Machine-learning estimates, not calculations

β-Si3N4, substitutional oxygen on the nitrogen sublattice beside substitutional manganese on the silicon sublattice by ML-estimated HSE06 (remark: shallow levels aren't counted) => ε(+1/0) above the valence band maximum 1.11 eV
alpha-Al2O3 (R-3c), vacancy of Al next to interstitial vanadium (V, which isn't a vacancy) by surrogate HSE (remark: shallow levels aren't counted) => (−2/−3) level relative to the valence band maximum 7.91 eV